Machine-learning estimates, not calculations

According to surrogate HSE06, N replacing C neighboring As replacing Si in 3C-silicon carbide [F-43m, cubic] has a pair binding energy (energy released on pairing) for As_Si^{+} + N_C^{+} + 2 e⁻ ⇌ (As_Si–N_C)^{0} of 0.39 eV. According to ML-estimated HSE06, an interstitial H atom neighboring Re replacing Hf in baddeleyite-type hafnium oxide has a pair binding energy (energy released on pairing) for Re_Hf^{2+} + H_i^{+} ⇌ (Re_Hf–H_i)^{3+} of -0.36 eV.